Values estimated by a neural network:

ML-r²SCAN run on (110) Cr₄Sb₃Si surface (I4/mmm, #139) finished: surface energy σ = 0.73 J/m2
ML-r²SCAN run on (101̄0) Co₁₅Ru₂Pd surface (P6̄2m, #189) finished: surface energy σ = 2.25 J/m2